At the ML-HSE06, on the structure from r2SCAN+U level, Fe3Al2Ge3O12 (space group Ia-3d) shows a clamped-ion dielectric permittivity ε(∞) of 3.57.
At the ML-r2SCAN and r2SCAN+rVV10 level, ZnBi₂TeSe₃ (space group P1) shows a clamped-ion dielectric permittivity ε(∞) of 13.6.
At the ML-r2SCANh level, LiGe2N3 (space group Cmc21) shows a clamped-ion dielectric permittivity ε(∞) of 4.55.
At the ML-r2SCAN and r2SCAN+rVV10 level, NaBa₃US₆ (space group R3̄c) shows a clamped-ion dielectric permittivity ε(∞) of 5.05.
According to ML-r2SCAN, ordered Ba₀.₅Sr₀.₅Te₂O₆ (space group P3m1) has a high-frequency dielectric constant ε_∞ (r2SCAN) of 4.17.
At the ML-r2SCAN level, GePSe (space group Pnna) shows a high-frequency dielectric constant ε_∞ (r2SCAN) of 8.01.
At the ML-r2SCAN level, Sr3Si3Ag6Te4Se8 (space group P-1) shows a clamped-ion dielectric permittivity ε(∞) of 7.42.
According to ML-r2SCAN, Rb3NiSeO6 (space group P-1) has a high-frequency dielectric constant ε_∞ (r2SCAN) of 3.16.
According to ML-HSE06, AcOCl (space group P4/nmm) has a clamped-ion dielectric permittivity ε(∞) of 3.70.
At the ML-r2SCAN level, SrMg(O₂)₂ (space group C2) shows a clamped-ion dielectric permittivity ε(∞) of 2.95.
At the ML-r2SCAN level, VH₂₂C₂₀NO₈ (space group P1) shows a clamped-ion dielectric permittivity ε(∞) of 2.83.
At the ML-HSEsol level, Ba₂GeP₂ (space group P2₁/c) shows a clamped-ion dielectric permittivity ε(∞) of 8.9.
At the ML-HSE06 level, Rb3Sb4OBr6F7 (space group P1) shows a clamped-ion dielectric permittivity ε(∞) of 3.02.
According to ML-HSE06, cuspidine (Ca₄Si₂O₇F₂) has a clamped-ion dielectric permittivity ε(∞) of 2.63.
At the ML-r2SCAN level, stannite-type copper zinc silicon selenide shows a high-frequency dielectric constant ε_∞ (r2SCAN) of 8.4.
According to ML-HSE06, ordered MgGeSb₀.₅As₁.₅ (space group Pm) has a clamped-ion dielectric permittivity ε(∞) of 10.5.
At the ML-r2SCAN+U and HSE06 level, Cr₃O₈ (space group Pmma) shows a clamped-ion dielectric permittivity ε(∞) of 5.03.
According to ML-HSE06, Ca3VO5(OH)3 (space group P21/m) has a clamped-ion dielectric permittivity ε(∞) of 2.90.
At the ML-r2SCAN+U and HSE06 level, MnTiO4 (space group P21/c) shows a clamped-ion dielectric permittivity ε(∞) of 7.18.
At the ML-r2SCAN level, Sc₂HfO₅ (space group Pnma) shows a high-frequency dielectric constant ε_∞ (r2SCAN) of 4.97.
At the ML-r2SCAN and r2SCAN+rVV10 level, Ho2SeS2 (space group P21/c) shows a clamped-ion dielectric permittivity ε(∞) of 6.99.
According to ML-r2SCAN, La₃HgSbAs₂Se₈ (space group R3) has a high-frequency dielectric constant ε_∞ (r2SCAN) of 9.7.
At the ML-HSE06 level, gallium orthovanadate (space group Imma) shows a clamped-ion dielectric permittivity ε(∞) of 4.57.
According to ML-r2SCAN and r2SCAN+rVV10, Sc₂Se₂S (space group R3̄m) has a clamped-ion dielectric permittivity ε(∞) of 7.83.
According to ML-r2SCAN, Ba2InSbO6 (space group P21/c) has a clamped-ion dielectric permittivity ε(∞) of 4.21.
At the ML-r2SCAN level, Ta₂Ir₂BiSb (space group I4̄2d) shows a clamped-ion dielectric permittivity ε(∞) of 17.4.
According to ML-HSE06, SrGdAgTe₂Se (space group Cmcm) has a clamped-ion dielectric permittivity ε(∞) of 7.63.
At the ML-r2SCAN level, strontium aluminosilicate (space group P4̄) shows a clamped-ion dielectric permittivity ε(∞) of 2.42.
According to ML-r2SCAN, MgTi4(PO4)6 (space group C2/m) has a clamped-ion dielectric permittivity ε(∞) of 3.54.
At the ML-HSE06 level, CaMg₃NpNi₂O₁₀ (space group P1) shows a clamped-ion dielectric permittivity ε(∞) of 5.85.
At the ML-HSE06 level, Ag₇AuSi₂O₈ (space group P1) shows a clamped-ion dielectric permittivity ε(∞) of 4.57.
At the ML-r2SCAN and r2SCAN+rVV10 level, ordered Ag₃Ta₀.₅Nb₀.₅S₄ (space group P4̄m2) shows a clamped-ion dielectric permittivity ε(∞) of 4.73.